# Predictions of a model fitted to DFT for known or invented materials (not calculations)

compound; theory; remark; result
In0.25Ga0.75As0.1875Sb0.8125/In0.25Al0.6875Ga0.0625As heterostructure on InP(001); ML-HSE06 + SOC; this method failed a lab check; electron barrier from In0.25Ga0.75As0.1875Sb0.8125 into In0.25Al0.6875Ga0.0625As 0.18 eV
AlAs/Hg0.25Cd0.75S on ZnTe(001); ML-HSE06 + SOC; this method failed a lab check; electron barrier from AlAs into Hg0.25Cd0.75S -0.84 eV
In0.5625Al0.375Ga0.0625As/In0.4375Al0.5625As heterostructure on InP(001); ML-HSE06 + SOC; this method failed a lab check; electron barrier from In0.5625Al0.375Ga0.0625As into In0.4375Al0.5625As 0.26 eV
Zn0.5625Cd0.4375Se/Hg0.25Mg0.75S0.75Te0.25 on GaAs(001); ML-HSE06 + SOC; this method failed a lab check; electron barrier from Zn0.5625Cd0.4375Se into Hg0.25Mg0.75S0.75Te0.25 0.07 eV
In0.1875Al0.125Ga0.6875As/In0.3125Ga0.6875As0.3125P0.6875 heterostructure on GaAs(001); ML-HSE06 + SOC; this method failed a lab check; electron barrier from In0.1875Al0.125Ga0.6875As into In0.3125Ga0.6875As0.3125P0.6875 0.16 eV
In0.5Al0.125Ga0.375As/Al0.4375Ga0.5625As0.4375Sb0.5625 heterostructure on InP(001); ML-HSE06 + SOC; this method failed a lab check; electron barrier from In0.5Al0.125Ga0.375As into Al0.4375Ga0.5625As0.4375Sb0.5625 0.82 eV
Si0.71875Ge0.28125/Si0.28125Ge0.71875 on Si0.8125Ge0.1875(001); ML-HSE06 + SOC; this method failed a lab check; electron barrier from Si0.71875Ge0.28125 into Si0.28125Ge0.71875 0.18 eV
MgS/Hg0.125Mg0.875S heterostructure on Si0.59Ge0.41(001); ML-HSE06 + SOC; this method failed a lab check; electron barrier from MgS into Hg0.125Mg0.875S -0.66 eV
In0.75Al0.25As0.375P0.625/AlAs0.8125Sb0.1875 on InP(001); ML-HSE06 + SOC; this method failed a lab check; electron barrier from In0.75Al0.25As0.375P0.625 into AlAs0.8125Sb0.1875 0.23 eV
In0.8125Ga0.1875As/Al0.8125Ga0.1875As heterostructure on GaAs(001); ML-HSE06 + SOC; this method failed a lab check; electron barrier from In0.8125Ga0.1875As into Al0.8125Ga0.1875As 0.80 eV
Si0.25Ge0.6875Sn0.0625/Si0.1875Ge0.8125 on Si0.25Ge0.75(110); ML-HSE06 + SOC; this method failed a lab check; electron barrier from Si0.25Ge0.6875Sn0.0625 into Si0.1875Ge0.8125 0.08 eV
In0.375Ga0.625N/Al0.75Ga0.25N heterostructure on AlN(0001); ML-HSE06 + SOC; this method failed a lab check; electron barrier from In0.375Ga0.625N into Al0.75Ga0.25N 1.72 eV
Al0.375Ga0.625As0.875Sb0.125/Al0.875Ga0.125As on AlP0.75Sb0.25(001); ML-HSE06 + SOC; this method failed a lab check; electron barrier from Al0.375Ga0.625As0.875Sb0.125 into Al0.875Ga0.125As -0.17 eV
Zn0.625Mg0.375S0.875Te0.125/Al0.625Ga0.375P heterostructure on GaAs(110); ML-HSE06 + SOC; this method failed a lab check; electron barrier from Zn0.625Mg0.375S0.875Te0.125 into Al0.625Ga0.375P -0.04 eV
AlAs0.75P0.25/Cd0.5625Mg0.4375S0.0625Se0.9375 on InP0.75Sb0.25(001); ML-HSE06 + SOC; this method failed a lab check; electron barrier from AlAs0.75P0.25 into Cd0.5625Mg0.4375S0.0625Se0.9375 -0.15 eV
Cd0.625Mg0.375S0.4375Se0.5625/GaAs0.6875Sb0.3125 heterostructure on InP(001); ML-HSE06 + SOC; this method failed a lab check; electron barrier from Cd0.625Mg0.375S0.4375Se0.5625 into GaAs0.6875Sb0.3125 0.00 eV
InAs/Hg0.0625Zn0.8125Cd0.125Te on GaSb(001); ML-HSE06 + SOC; this method failed a lab check; electron barrier from InAs into Hg0.0625Zn0.8125Cd0.125Te 1.36 eV
In0.75Ga0.25As0.5P0.5/Al0.125Ga0.875As0.8125P0.1875 heterostructure on GaAs(001); ML-HSE06 + SOC; this method failed a lab check; electron barrier from In0.75Ga0.25As0.5P0.5 into Al0.125Ga0.875As0.8125P0.1875 0.47 eV
In0.25Al0.4375Ga0.3125N/Al0.0625Ga0.9375N heterostructure on InN(0001); ML-HSE06 + SOC; this method failed a lab check; electron barrier from In0.25Al0.4375Ga0.3125N into Al0.0625Ga0.9375N 0.03 eV
Al0.8125Ga0.1875Sb/InP on InP(001); ML-HSE06 + SOC; this method failed a lab check; electron barrier from Al0.8125Ga0.1875Sb into InP -0.57 eV
In0.1875Al0.8125As/InAs0.375P0.625 heterostructure on InP(001); ML-HSE06 + SOC; this method failed a lab check; electron barrier from In0.1875Al0.8125As into InAs0.375P0.625 -0.66 eV
Al0.1875Ga0.8125As0.5P0.5/Hg0.3125Mg0.6875S heterostructure on Ge(110); ML-HSE06 + SOC; this method failed a lab check; electron barrier from Al0.1875Ga0.8125As0.5P0.5 into Hg0.3125Mg0.6875S -0.66 eV
InAs/In0.5Al0.125Ga0.375Sb heterostructure on In0.25Al0.75Sb(110); ML-HSE06 + SOC; this method failed a lab check; electron barrier from InAs into In0.5Al0.125Ga0.375Sb 1.02 eV
In0.5625Al0.1875Ga0.25As/Al0.875Ga0.125Sb heterostructure on In0.125Al0.875Sb(001); ML-HSE06 + SOC; this method failed a lab check; electron barrier from In0.5625Al0.1875Ga0.25As into Al0.875Ga0.125Sb 1.22 eV